Surrogate-model predictions

A nearest-neighbor pair of an extra, interstitial Be atom and substitutional P on the Si sublattice in sinoite (Si2N2O) was studied in estimated HSE06, where its binding energy for P_Si(+1) + Be_i(0) → P_Si–Be_i(+1) equals 1.94 eV.
Within surrogate HSE06, Ge on Ga's site next to O on As's site in zinc-blende GaAs is found to have a reaction energy gain for Ge_Ga(+1) + O_As(+1) → Ge_Ga–O_As(+2) of -0.28 eV.
Zr at a site normally held by Si as a nearest neighbour of Sc at a site normally held by Si in β-Si3N4 was studied in ML-HSE06, where its binding energy associated with Sc_Si(-1) + Zr_Si(-1) → Sc_Si–Zr_Si(-2) equals -0.43 eV.
The nearest-neighbour configuration of Fe at an interstitial site and an extra Be atom between lattice sites in wurtzite GaN was studied in ML-estimated HSE06, where its fixed-charge binding energy for Be_i(+2) + Fe_i(0) + 2 e⁻ → Be_i–Fe_i(0) equals 0.6 eV.
P at an O site beside C at an O site in wurtzite ZnO was studied in surrogate HSE06, where its fixed-charge binding energy (q = +4) equals 2.24 eV.
Chlorine on the carbon site paired with platinum at a carbon site in 4H-SiC was studied in estimated HSE06, where its charge-conserving binding energy for Cl_C(+2) + Pt_C(0) → Cl_C–Pt_C(+2) equals 1.16 eV.
Within ML-estimated HSE06, a complex of F on the N site and substitutional F on the N sublattice in c-BN is found to have a binding energy for E_F pinned at the conduction band's bottom of 1.67 eV.
Br on Se's site next to interstitial Fe in 2H-WSe2 [P63/mmc] was studied in surrogate HSE06, where its binding energy (positive if they attract) (Fermi level at mid-gap) equals -0.43 eV.
Within surrogate HSE06, Mg on Hf's site next to Se on O's site in monoclinic HfO2 [P21/c] is found to have a binding energy of the pair in charge state +2 of 3.8 eV.
Within ML-HSE06, C occupying one O site and the N interstitial side by side in monoclinic Ga2O3 is found to have a binding energy of the complex formed via C_O(+4) + N_i(0) → C_O–N_i(+4) of 1.64 eV.
Within surrogate HSE06, Mn at an interstitial site and Al substituting for Zn on neighbouring sites in ZnTe [F-43m] is found to have a binding energy evaluated at the conduction band's bottom of 0.56 eV.
Y at a site normally held by Al adjacent to the Sr-on-Al substitution in α-Al2O3 was studied in estimated HSE06, where its binding energy (Fermi level at mid-gap) equals 0.14 eV.